Neither calculated nor measured, every value below is a machine-learned model's estimate of what the named method would find. Some random noise has been added.

System: bismuth substituting for Si sitting between the lithium film and the SiGe (100) surface (remark: an idealized interface); functional: ML-estimated DFT-r2SCAN; minimum segregation energy (interface minus semiconductor interior, at the most favourable site): -1.78 eV.
Property: binding energy (positive if they attract) (between neutral defects); system: P on Si's site next to interstitial Hf in beta-Si3N4 (P63/m); ML-estimated DFT-HSE06 value: 1.27 eV.
If ML-estimated DFT-r2SCAN is used for the C_i defect at the junction of Rh3Se8 and silicon (100) (remark: an idealized interface), the resulting interfacial segregation energy (energy at the preferred interface site, taking the semiconductor interior as zero) is -2.00 eV.
The ML-estimated DFT-HSE06 data give the complex binding energy (neutral defects, > 0 is attractive) for N_{C}-O_{C} in 3C-SiC as about 1.40 eV.
For the segregation energy (best interface site versus semiconductor bulk, negative values favour pile-up) of one niobium atom in an interstitial position at the interface of silicon (100) with an overlayer of Mg0.8Al0.2O1.1 (remark: an idealized interface; a learned potential made the glass), ML-estimated DFT-r2SCAN yields 1.0 eV.
The predicted segregation energy (energy change on moving the dopant from inside the semiconductor to its most stable interface site) for a substitutional indium atom at the interface that silicon (110) forms with lanthanum monogermanide (relaxed from COD 7222537) (remark: an idealized interface), using ML-estimated DFT-r2SCAN, is -1.53 eV.
For the copper monotelluride (relaxed from COD 1526237)/silicon (100) heterointerface hosting titanium at an interstitial site (remark: an idealized interface), the segregation energy (minimum dopant energy over interface sites minus its energy within the semiconductor) expected from ML-estimated DFT-r2SCAN is about -0.8 eV.
Our ML-estimated DFT-HSE06 estimate of the E_b (positive if bound) for neutral defects for Fe on Si's site next to Hf on Si's site in zinc-blende SiGe (F-43m, an ordered alloy) is 0.59 eV.
The entry for a film of zinc (0001) on Ti-terminated Mn5Si3-type pentatitanium trisilicide (10-11) with 0.43 ML of oxygen at the interface (remark: this method has passed no lab check, and failed one on pairs that react) records the ML-estimated r2SCAN+rVV10 work of separation after relaxation as about 0.9 J m⁻².
Using ML-estimated DFT-HSE06, we find that the pairwise binding energy for arsenic occupying one W site paired with the fluorine adatom at nearest-neighbour distance in single-layer tungsten diselenide (remark: all defects neutral) is 1.3 eV.
Estimated association energy (positive = bound) for neutral defects for a Nb_C-Te_C pair in C (Fd-3m, no. 227) (ML-estimated DFT-HSE06): 1.8 eV.
The total complex binding energy (summed formation energies of the neutral constituents minus that of the neutral cluster) obtained with ML-estimated DFT-HSE06 for a vacancy with three Se and one Mg on neighbouring lattice sites in diamond-cubic Ge (Fd-3m) is 7.70 eV.
Going by ML-estimated DFT-HSE06, the binding energy (positive if bound) for neutral pair from neutral constituents for an Al_{W}-C_{Se} pair in 2H-tungsten(IV) selenide (P6₃/mmc, #194) should be 1.18 eV.
Entry for Br on O's site next to C on O's site in rutile TiO2 (P42/mnm): ML-estimated DFT-HSE06 binding energy of the complex for neutral defects (> 0 is attractive) = 1.90 eV.
The ML-estimated r2SCAN+rVV10 value of the work of adhesion (energy per area to part the interface into relaxed surfaces, leaving the impurity where the energy is lower) for the niobium (110)/scheelite-type YLF (101) junction incorporating 14.2 hydrogen atoms per square nanometre (remark: this method failed a lab check: a work of adhesion's change between two substrates) is 0.6 J m⁻².
Q: What is the ML-estimated DFT-r2SCAN interfacial segregation energy for the La0.6Al0.4O1.5/germanium (100) interface with the gold interstitial (remark: an idealized interface; a learned potential made the glass)? A: -2.37 eV.
The ML-estimated DFT-r2SCAN number for the solute segregation energy (energy with the dopant at its preferred interface site less that with it in the semiconductor) of an interface between VIr3 and germanium (100) containing one tungsten atom in an interstitial position (remark: an idealized interface) is -3.08 eV.
